# Machine-learning estimates for materials that may not exist (not first-principles results)

Formula, Space group, Case, Functional, Remark, Result
Te4P2WS, P-1, at a temperature of 300 K, ML-r2SCAN+rVV10, -, lattice thermal conductivity κ_pure of isotopically pure material 3.7 W/m·K
AgBTeSe, I2_12_12_1, -, ML-r2SCAN and r2SCAN+rVV10, -, electronic part of the relative permittivity (εel) 9.2
monolayer α-In2Se3 (tetrahedral In down) on Ca2N, -, -, ML-r2SCAN+rVV10, -, unrelaxed work of separation W_sep 3.06 J/m²
crystalline Pd3W/a-ZrO2 gate stack, -, -, ML-r2SCAN, a learned potential made the glass, unrelaxed work of separation 2.02 J/m²
amorphous C28F24Si4Ti44 (2.004 g/cc), -, -, ML-r2SCAN+rVV10, a learned potential made the glass, Young's modulus 133 GPa
C14H12O8Mo, P-1, -, ML-r2SCAN+rVV10, -, formation energy per atom -0.48 eV/atom
(101)-oriented HgCs4Br3 surface, P4/mmm, -, ML-r2SCAN+rVV10, -, E_surf 0.21 J/m²
amorphous Ge2Se79Si13Te6, -, -, ML-r2SCAN+D3, a learned potential made the glass, formation energy per atom -0.11 eV/atom
Cd0.125Zn0.875O/Al0.1875Ga0.8125N on AlN(10−10), -, -, ML-HSE06 + spin-orbit coupling, this method failed a lab check, band offset VBM(Cd0.125Zn0.875O) − VBM(Al0.1875Ga0.8125N) 0.33 eV
Zr3PbO4F6, Fm-3m, -, ML-HSE06, -, electronic part of the relative permittivity (εel) 3.79
ZrTlNaCl6, P3_1, -, "ML-r2SCAN+rVV10, without spin-orbit coupling, averaged at 300 K, over all directions", -, mean hole effective mass mh* 2.14 mₑ
chromium(100)/zinc chloride (010) contact, -, -, ML-r2SCAN+rVV10 with HSE06 band edges, this method failed a lab check, Schottky barrier Φn 1.48 eV